Formula  Symmetry  Case  Method  Remark  Result
Gd₃MoO₇ (gadolinium molybdenum oxide)  #62  neutral V_O center, O-rich  ML-DFT-r2SCAN  -  defect formation energy 4.4 eV
crystalline HfAlN₂/amorphous HfSiO₄ gate stack, with 7 O/nm² at the interface  -  -  ML-DFT-r2SCAN  a learned potential made the glass  unrelaxed work of separation 3.9 J/m²
B2 TiTc(110)/rhombohedral Al₂O₃(011̄2)  -  -  ML-r²SCAN+rVV10 with HSE06 band edges  this method failed a lab check  electron barrier 3.6 eV
MgV₂O₆ (magnesium vanadium oxide)  #60  Mn_Mg center  ML-r²SCAN with HSE06 band edges  further charges may be stable  transition level above valence band (+1/0) 2.2 eV
hexagonal Ti₂AlC(0001)/orthorhombic Sr₃As₄(010)  -  -  ML-r²SCAN+rVV10 with HSE06 band edges  this method failed a lab check  electron barrier 0.4 eV
intermetallic HfTi₄Bi  #12  -  ML-DFT-r2SCAN  -  energy of formation -0.1 eV/atom
fcc Pt  -  dilute Sn impurity  ML-DFT-r2SCAN  -  heat of solution from its element -1.4 eV
F-43m ZnS(110) on Fd-3m Ge(100), fit 3  -  -  ML-r²SCAN+rVV10 with HSE06 band edges  -  valence offset (film less substrate) -2.0 eV